Compound; Space group; Case; Theory; Remark; Result
Cs5NaMn2Se5; P-1; at 300 K; ML-r2SCAN+rVV10; -; kL (no isotope scattering) 0.47 W/mK
Cs2K3O; Immm, no. 71; -; ML-r2SCAN+U; -; G-modulus 3.60 GPa
Cd4Se3S; Pmn21; interstitial Se; ML-HSE06; further charges may be stable; charge-state transition level (+/0) referenced to the VBM 0.43 eV
glassy niobium-silicon-antimony-selenium (39 at.% Nb, 19 at.% Si, 12 at.% Sb and 30 at.% Se); -; -; ML-r2SCAN; a learned potential made the glass; low-frequency dielectric constant 18.6
V2AuNi3; Pmm2; -; ML-r2SCAN; -; incompressibility 199 GPa
Ba3PbRe2O9(010); C2/c, no. 15; from the bulk band edges; ML-HSE06; -; IP 3.20 eV
Na3Mg2US6; C2/m, no. 12; at 300 K; ML-r2SCAN; -; kL (no isotope scattering) 2.94 W/mK
N0.7Zn0.3O1.35/gallium nitride stack; -; -; ML-r2SCAN with hybrid band edges; "a learned potential made the glass; this method failed a lab check"; Ec(N0.7Zn0.3O1.35) - Ec(GaN) 2.23 eV
glassy germanium-silicon-antimony-tellurium (11 at.% Ge, 13 at.% Si, 10 at.% Sb and 66 at.% Te); -; -; ML-r2SCAN; a learned potential made the glass; low-frequency dielectric constant 21.6
AlIn3As3N; P3m1, no. 156; -; ML-r2SCAN; -; average linear thermal expansivity at room temperature 5.5 10⁻⁶/K
In0.25Al0.75N/In0.1875Ga0.8125N on AlN(0001); -; -; ML-HSE06 + spin-orbit coupling; this method failed a lab check; Ec(In0.1875Ga0.8125N) - Ec(In0.25Al0.75N) -0.54 eV
TaON; Pbca, no. 61; temperature: 300; ML-r2SCAN; -; average LTC at room temperature excluding isotope scattering, from r2SCAN Boltzmann transport calculations 16.3 W/mK
KInAl2Te4; I422, no. 97; -; ML-r2SCAN+rVV10; -; heat of formation -0.70 eV per atom
La3Co/hafnium silicate gate stack; -; -; ML-r2SCAN; "a learned potential made the glass; this method failed a lab check"; effective work function of the metal on the dielectric 3.69 eV
NbTi/zirconia gate stack; -; -; ML-r2SCAN; "a learned potential made the glass; this method failed a lab check"; effective work function of the metal on the dielectric 3.83 eV
Y3SbSe6; R-3m, no. 166; -; ML-r2SCAN+rVV10; -; heat of formation -1.63 eV per atom
gallium telluride monolayer on a Ti2CCl2 electrode; -; -; ML-r2SCAN+rVV10 with HSE06 band edges; this method failed a lab check; electron injection barrier 1.13 eV
hafnium diselenide monolayer on a chromium(110) electrode; -; -; ML-r2SCAN+rVV10; -; energy per unit area to separate the interface into unrelaxed slabs 1.88 J m-2
O8H12N2S2Zn2; Cmc2_1, no. 36; -; ML-r2SCAN+rVV10; -; heat of formation -1.01 eV per atom
Ti3AgSb2; P6/mmm, no. 191; -; ML-r2SCAN, quasi-harmonic to first order; -; average linear CTE at room temperature (r2SCAN) 11.5 10⁻⁶/K
MgHgSi2O6; C2/c, no. 15; silicon-on-magnesium antisite; ML-r2SCAN with HSE06 band edges; further charges may be stable; charge-state transition level (+/0) referenced to the VBM 3.35 eV
Ra3MgPNbO9; P3m1; -; ML-HSE06; -; estimated bandgap 4.49 eV
LaBS3(100); C2/m, no. 12; from the bulk band edges; ML-r2SCAN; -; IP 5.74 eV
Cs4RbK3F8; R-3m, no. 166; -; ML-r2SCAN; -; heat of formation -2.89 eV per atom
Sr2NiMoO6; Fm-3m; (311) surface; ML-r2SCAN+U; -; surface formation energy 1.22 J m-2
amorphous Si63La37 oxide; -; -; an ML model of a learned potential; -; density (d) 3.90 g/cm^3
amorphous SiO2/HfO2 with an oxide layer of 75% Ga and 25% Al; -; -; ML-r2SCAN; "a learned potential made the glass; this method failed a lab check; the HfO2 is largely crystalline"; threshold voltage shift ΔVth 0.151 V
YSb3Te6(001); P2_1/c, no. 14; -; ML-r2SCAN; -; IP 5.34 eV
CaNb2O5; Cmcm, no. 63; calcium vacancy (V_{Ca}) diffusion, ion charge: 2, path: the easiest; ML-r2SCAN+U on a learned potential's paths; -; migration energy ΔEm 1.44 eV
TiAl2 on BAs(110); -; -; ML-r2SCAN with HSE06 band edges; this method failed a lab check; electron injection barrier 1.29 eV
BeFe3Al8O16; P6_3mc, no. 186; neutral vacancy on the oxygen sublattice, O-rich; ML-r2SCAN+U; -; E_f 6.48 eV
Sr3Nb2O8; C2/c, no. 15; -; ML-r2SCAN; -; average LTC at room temperature excluding isotope scattering, from r2SCAN Boltzmann transport calculations 3.08 W/mK